Machine-learning estimates, not calculations

{"formula": "ordered Hf0.5Zr0.5O2", "sg": "No. 7", "case": "manganese incorporated on the zirconium sublattice neighboring a hafnium-site vacancy, ordered arrangement of the alloy atoms", "xc": "surrogate DFT-HSE06", "remark": "shallow levels aren't counted", "(3-/4-) charge transition level above the VBM [eV]": 2.06}